Al13Rh4Sr3 (RT): ML-estimated volume resistivity = 36.4 μΩ cm